* Al0.49Mg0.28Hf0.17Ti0.06O1.475 glass: ML-r2SCAN with HSE06's shift (remark: a learned potential made the glass; this method failed a lab check) estimated Tauc bandgap Eg 4.61 eV
* amorphous Ti48Hf30Nb11W11 oxide: ML-r2SCAN with HSE06's shift (remark: a learned potential made the glass; this method failed a lab check) estimated Tauc bandgap Eg 4.07 eV